Calculated results with some random noise added

Q: What does approximate HSE06 give for the Al–Cr complex (Al(Si)–Cr(i)) in Si?
A: The transition level below conduction band (+1/0) is 1.13 eV.

Task: estimate the approximate HSE06 result for Cl at the O position (Cl(O)) in baddeleyite (ZrO2).
Answer: transition level below conduction band (+1/0) 0.35 eV